Crystal  Space group  Case  Method  Lattice thermal conductivity in 100 nm grains [W/(m K)]
KSrZrF₇  Pnma, no. 62  300 K  ML-r²SCAN  1.10
Dy3NiInS7  P63  at 300 K  ML-r²SCAN  1.01